Calculated results with some random noise added

{"formula": "monoclinic HfO2", "sg": "#14", "case": "N-on-O substitution neighboring a Si-on-Hf substitution (N_O–Si_Hf)", "xc": "approximate HSE06", "remark": "some electrons of N_O–Si_Hf(-2) may be the host's own", "(1−/2−) double acceptor level above the valence band [eV]": 5.86}
{"formula": "Si", "case": "Ag at a substitutional site (Ag_Si)", "xc": "approximate HSE06", "(1+/0) donor level above the valence band [eV]": 0.02}